# Values estimated by a neural network (not calculations)

Calculations on Ru3Te5 in R3 with ML-r²SCAN+rVV10 yield a bulk modulus of 117 GPa.

Calculations on a plutonium antisite on the sulfur site (Pu<sub>S</sub>) in PuSc<sub>2</sub>Li<sub>3</sub>S<sub>6</sub> in C2/m with ML-DD-RSH-CAM (remark: further charges may be stable) yield a (0/1−) acceptor level above the valence band of 2.55 eV.

With ML-r2SCAN meta-GGA, we obtain for the Fe<sub>2</sub>TeO<sub>5</sub>(013) surface in Pnma a VBM depth below vacuum of 5.81 eV.

With ML-r2SCAN meta-GGA, we obtain for In<sub>4</sub>RaS<sub>7</sub> in Pc (temperature: 300) a directionally averaged lattice thermal conductivity κ<sub>l</sub> at 300 K for a monoisotopic composition (Peierls–Boltzmann equation, r2SCAN) of 0.42 W m-1 K-1.

Calculations on phosphorus incorporated on the sulfur sublattice (P<sub>S</sub>) in BS in R-3m with ML-HSE06 hybrid DFT (remark: further charges may be stable) yield a (0/1−) acceptor level above the valence band of 0.77 eV.

With ML-r²SCAN and r²SCAN+rVV10, we obtain for C<sub>7</sub>H<sub>5</sub>ClO<sub>2</sub>Ru in P2<sub>1</sub>/c an ε<sub>∞</sub> of 3.30.

Calculations on interstitial sulfur (S<sub>i</sub>) in TmCsS<sub>2</sub> in R-3m (growth conditions most conducive to defect formation) with ML-r²SCAN+rVV10 with HSE06 band edges (remark: further charges may be stable) yield a formation energy with the Fermi level at midgap of 1.59 eV.

With ML-r²SCAN+rVV10, we obtain for C<sub>24</sub>H<sub>22</sub>Br<sub>6</sub>B<sub>4</sub>O<sub>2</sub>Pt in P-1 an effective mass of holes of 9.5 m_e.

Calculations on Sn(100) in contact with Ta<sub>3</sub>N<sub>5</sub>(011) with ML-r²SCAN+rVV10 (remark: this method failed a lab check) yield a work of interfacial separation per unit area of 0.77 J/m².

With ML-HSE06 + spin-orbit coupling, we obtain for the In<sub>0.3125</sub>Al<sub>0.6875</sub>As<sub>0.8125</sub>P<sub>0.1875</sub>/In<sub>x</sub>Al<sub>1−x</sub>P (x = 0.5625) heterojunction grown on GaAs(001) (remark: this method failed a lab check) a ΔE<sub>v</sub> (first layer relative to the second layer) of 0.37 eV.

With ML-r2SCAN meta-GGA, we obtain for a neutral O vacancy in Sr4In2O7 in P21/c (O-rich) an E<sub>form</sub> of 3.62 eV.

With ML-r2SCAN meta-GGA, we obtain for the (112) surface of Fe3Sr4Cu in P4/mmm a γ<sub>surf</sub> of 0.53 J/m².

With ML-r²SCAN+rVV10, we obtain for the (101) surface of Sc4Ru2Sn5 in P2/m a WF of 4.23 eV.

Calculations on Mn5Si3 in Pbam with ML-r2SCAN meta-GGA yield a bulk modulus of 123 GPa.

With ML-r2SCAN meta-GGA, we obtain for amorphous SiO<sub>2</sub>/HfO<sub>2</sub> with a mixed-oxide dipole layer (75% Dy, 25% Tl) (remark: a learned potential made the glass; this method failed a lab check; the HfO2 is largely crystalline) a V<sub>t</sub> shift of -0.589 V.

Calculations on Mn<sub>2</sub>Cd<sub>2</sub>NBr<sub>5</sub> in P-42<sub>1</sub>m with ML-r²SCAN+U+rVV10 yield a ΔH<sub>f</sub> of -0.89 eV atom⁻¹.